Neural-network predictions for materials that may not exist:

ML-r²SCAN gives Al₄As₂O₉ (Pbam, #55) an arithmetic mean of the phonon frequencies of 456 1/cm.

ML-r²SCAN gives Cs₂K₂IrO₄ (C2/m, #12) an arithmetic mean of the phonon frequencies of 215 1/cm.

ML-r²SCAN+U predicts that NaCr₃O₈ (I4̄, #82) has an arithmetic mean of the phonon frequencies of 410 1/cm.

ML-r²SCAN gives Ca(BH₄)₂ (Pbcn, #60) an arithmetic mean of the phonon frequencies of 1068 1/cm.

ML-r²SCAN gives Y₂Zr₂O₅S₂ (I4/mmm, #139) an arithmetic mean of the phonon frequencies of 308 1/cm.

ML-r²SCAN+rVV10 predicts that SiSe (Cmc2₁, #36) has an arithmetic mean of the phonon frequencies of 244 1/cm.

ML-r²SCAN predicts that Ga₈SbAs₇ (F4̄3m, #216) has an arithmetic mean of the phonon frequencies of 176 1/cm.

ML-r²SCAN gives Ti₅NiP₃ (P6₃/mcm, #193) an arithmetic mean of the phonon frequencies of 256 1/cm.

ML-r²SCAN predicts that YBi₇Ti₆O₂₄ (P1, #1) has an arithmetic mean of the phonon frequencies of 323 1/cm.

ML-r²SCAN predicts that Li₂MnSnS₄ (Pmn2₁, #31) has an arithmetic mean of the phonon frequencies of 234 1/cm.

ML-r²SCAN predicts that Sc₂MoO₆ (C2/c, #15) has an arithmetic mean of the phonon frequencies of 385 1/cm.

ML-r²SCAN gives CsCH₃ (Pm3̄m, #221) an arithmetic mean of the phonon frequencies of 943 1/cm.

ML-r²SCAN+U predicts that ZnFeGe2O6 (C2/c) has an arithmetic mean of the phonon frequencies of 379 1/cm.

ML-r²SCAN+rVV10 predicts that Al₃Ge₂SbP₂ (P2₁, #4) has an arithmetic mean of the phonon frequencies of 248 1/cm.

ML-r²SCAN+U gives Li₂NiS₂ (Immm, #71) an arithmetic mean of the phonon frequencies of 266 1/cm.

ML-r²SCAN+rVV10 predicts that Rb₆ClBr₅ (Pca2₁, #29) has an arithmetic mean of the phonon frequencies of 76 1/cm.